# Neural-network predictions for real and hypothetical materials

With ML-r2SCAN, we obtain for the amorphous SiO$_2$/HfO$_2$ interface with 10.9×10¹⁴ cations per cm² (50% Sr, 50% Ce) added as an oxide layer (remark: a learned potential made the glass; this method failed a lab check; the HfO2 is largely crystalline) a change in threshold voltage of -0.727 V.
With ML-r2SCAN, we obtain for the a-SiO$_2$/a-HfO$_2$ interface with U–Zr oxide interlayer (cation ratio 50:50) (remark: a learned potential made the glass; this method failed a lab check; the HfO2 is largely crystalline) a change in threshold voltage of -0.174 V.
With ML-r2SCAN, we obtain for the a-SiO$_2$/a-HfO$_2$ interface with Be–Lu oxide interlayer (cation ratio 75:25) (remark: a learned potential made the glass; this method failed a lab check; the HfO2 is largely crystalline) a change in threshold voltage of -0.034 V.
With ML-r2SCAN, we obtain for the a-SiO$_2$/a-HfO$_2$ interface with Ho–Sc oxide interlayer (cation ratio 50:50) (remark: a learned potential made the glass; this method failed a lab check; the HfO2 is largely crystalline) a change in threshold voltage of -0.247 V.
With ML-r2SCAN, we obtain for the a-SiO$_2$/promethium oxide/a-HfO$_2$ heterostructure (remark: a learned potential made the glass; this method failed a lab check; the HfO2 is largely crystalline) a change in threshold voltage of -0.546 V.
Calculations on the a-SiO$_2$/a-HfO$_2$ interface with Lu–In oxide interlayer (cation ratio 50:50) with ML-r2SCAN (remark: a learned potential made the glass; this method failed a lab check; the HfO2 is largely crystalline) yield a change in threshold voltage of -0.173 V.
Calculations on the a-SiO$_2$/a-HfO$_2$ interface with Ca–Ge oxide interlayer (cation ratio 50:50) with ML-r2SCAN (remark: a learned potential made the glass; this method failed a lab check; the HfO2 is largely crystalline) yield a change in threshold voltage of -0.467 V.
Calculations on the a-SiO$_2$/a-HfO$_2$ interface with Lu–Po oxide interlayer (cation ratio 75:25) with ML-r2SCAN (remark: a learned potential made the glass; this method failed a lab check; the HfO2 is largely crystalline) yield a change in threshold voltage of -0.614 V.
Calculations on the a-SiO$_2$/a-HfO$_2$ interface with B–Ge oxide interlayer (cation ratio 75:25) with ML-r2SCAN (remark: a learned potential made the glass; this method failed a lab check; the HfO2 is largely crystalline) yield a change in threshold voltage of -0.151 V.
With ML-r2SCAN, we obtain for the amorphous SiO$_2$/HfO$_2$ interface with 3.6×10¹⁴ cations per cm² (50% Bi, 50% Li) added as an oxide layer (remark: a learned potential made the glass; this method failed a lab check; the HfO2 is largely crystalline) a change in threshold voltage of -0.961 V.
With ML-r2SCAN, we obtain for the amorphous SiO$_2$/HfO$_2$ interface with 10.9×10¹⁴ cations per cm² (50% Hg, 50% Ca) added as an oxide layer (remark: a learned potential made the glass; this method failed a lab check; the HfO2 is largely crystalline) a change in threshold voltage of -0.921 V.
Calculations on the a-SiO$_2$/a-HfO$_2$ interface with Ti–Lu oxide interlayer (cation ratio 75:25) with ML-r2SCAN (remark: a learned potential made the glass; this method failed a lab check; the HfO2 is largely crystalline) yield a change in threshold voltage of -0.063 V.
Calculations on amorphous SiO2/HfO2 with an oxide layer of 75% Sn and 25% P with ML-r2SCAN (remark: a learned potential made the glass; this method failed a lab check; the HfO2 is largely crystalline) yield a change in threshold voltage of -0.159 V.
With ML-r2SCAN, we obtain for amorphous SiO2/HfO2 with an oxide layer of 75% Li and 25% Mo (remark: a learned potential made the glass; this method failed a lab check; the HfO2 is largely crystalline) a change in threshold voltage of -0.866 V.
With ML-r2SCAN, we obtain for amorphous SiO2/HfO2 with an oxide layer of 75% Pa and 25% Sm (remark: a learned potential made the glass; this method failed a lab check; the HfO2 is largely crystalline) a change in threshold voltage of -0.199 V.
With ML-r2SCAN, we obtain for the a-SiO$_2$/molybdenum oxide/a-HfO$_2$ heterostructure (remark: a learned potential made the glass; this method failed a lab check; the HfO2 is largely crystalline) a change in threshold voltage of -0.245 V.